compound  functional  remark  E<sub>c</sub>(GaAs<sub>0.125</sub>Sb<sub>0.875</sub>) - E<sub>c</sub>(InAs) [eV]
InAs/GaAs0.125Sb0.875 on In0.625Al0.375As(001)  ML-HSE06 + spin-orbit coupling  this method failed a lab check  0.89